These calculated values have been blurred a little, so none is exact

anatase TiO2 (I41/amd), nearest-neighbour pair of the Al-on-Ti substitution and F on the O sublattice by approximate HSE06 → +1/0 level relative to the VBM 1.23 eV